ML-DFT (r2SCAN) gives Pr3NiTe [P2_1/m] a free-carrier plasma frequency of 1.9 eV.
ML-DFT (r2SCAN) gives Rh6ZnP4 [P-6m2] a free-carrier plasma frequency of 2.9 eV.
ML-DFT (r2SCAN) predicts that Fe2Pt3Al [Cmmm] has a free-carrier plasma frequency of 5.1 eV.
ML-DFT (r2SCAN) gives Pd3PtZn4 [Pmmm] a free-carrier plasma frequency of 6.6 eV.
ML-DFT (r2SCAN) gives MgAu2Ga3 [P-3m1] a free-carrier plasma frequency of 7.2 eV.
ML-DFT (r2SCAN) predicts that Pu6SnO12 [P4/mmm] has a free-carrier plasma frequency of 0.6 eV.
ML-DFT (r2SCAN) predicts that Ca2Rh5ZnSi2 [Pm] has a free-carrier plasma frequency of 3.2 eV.
ML-DFT (r2SCAN) predicts that Rh2Sc4SbMg [P-6m2] has a free-carrier plasma frequency of 2.8 eV.
ML-DFT (r2SCAN) gives Ca2Pt2Sb [C2/c] a free-carrier plasma frequency of 2.9 eV.
ML-DFT (r2SCAN) predicts that Os7C3 [R32] has a free-carrier plasma frequency of 3.6 eV.
ML-DFT (r2SCAN) predicts that Hf3Rh4Zn [P4/mmm] has a free-carrier plasma frequency of 4.6 eV.
ML-DFT (r2SCAN) predicts that VFeCo2 [R-3m] has a free-carrier plasma frequency of 3.4 eV.
ML-DFT (r2SCAN) gives Ag2VO4 [C2/m] a free-carrier plasma frequency of 1.6 eV.
ML-DFT (r2SCAN) predicts that ScSbO [Pmm2] has a free-carrier plasma frequency of 5.8 eV.
ML-r²SCAN+rVV10 gives CaLa2Ga2 [P4/mbm] a free-carrier plasma frequency of 2.3 eV.
ML-DFT (r2SCAN) predicts that Nb20Ni5P3O2 [P-1] has a free-carrier plasma frequency of 1.9 eV.
ML-r²SCAN+rVV10 predicts that La6TiAs2Se3 [C2/m] has a free-carrier plasma frequency of 1.9 eV.
ML-r²SCAN+U gives Au2Cr3O8 [C2/m] a free-carrier plasma frequency of 1.1 eV.
ML-DFT (r2SCAN) gives Sr2Pd3Sn4 [Fmmm] a free-carrier plasma frequency of 3.9 eV.
ML-DFT (r2SCAN) gives Ti4IrIn [C2/m] a free-carrier plasma frequency of 2.9 eV.
ML-DFT (r2SCAN) gives Mg3CoPdPt3 [P31m] a free-carrier plasma frequency of 4.5 eV.
ML-DFT (r2SCAN) predicts that Ce2OsCu3Ge4 [R-3m] has a free-carrier plasma frequency of 2.7 eV.
ML-DFT (r2SCAN) gives BaMn2Sn2 [P4/nmm] a free-carrier plasma frequency of 2.0 eV.
ML-DFT (r2SCAN) gives Ba2Pt3Ti4 [Fmmm] a free-carrier plasma frequency of 2.2 eV.
ML-DFT (r2SCAN) gives Hf5Mn4Al [P4/mmm] a free-carrier plasma frequency of 2.9 eV.
ML-DFT (r2SCAN) gives TaNiRhPd [Pmmm] a free-carrier plasma frequency of 2.9 eV.
ML-DFT (r2SCAN) gives Zr3SnS [Pnma] a free-carrier plasma frequency of 2.3 eV.
ML-DFT (r2SCAN) predicts that Sr4Zn3Si5 [P6_3/mmc] has a free-carrier plasma frequency of 2.6 eV.
ML-DFT (r2SCAN) predicts that Mg6GaAl2 [P1] has a free-carrier plasma frequency of 5.7 eV.
ML-DFT (r2SCAN) gives Zr2Nb4C3Ga3 [C2/c] a free-carrier plasma frequency of 2.7 eV.
ML-DFT (r2SCAN) gives Ni2VPb [Cmmm] a free-carrier plasma frequency of 3.6 eV.
ML-DFT (r2SCAN) gives NbRuNiPd [Pmmm] a free-carrier plasma frequency of 4.2 eV.